Machine-learning estimates, not calculations

Formula & Functional & Remark & Work of separation [J/m²] \\
\hline
film of tetragonal CoPt(001) on orthorhombic YSi(111) & estimated r2SCAN+rVV10 & - & 3.55 \\
Fm-3m NdSb(100) on Cmcm Pd3Te2(010) & estimated r2SCAN+rVV10 & - & 1.39 \\
film of B2 TiRe(100) on orthorhombic YGe(111) & estimated r2SCAN+rVV10 & - & 3.42 \\
film of hexagonal TiB2(10-11) on cubic InAs(110) & estimated r2SCAN+rVV10 & this method failed a lab check: work of separation & 1.58 \\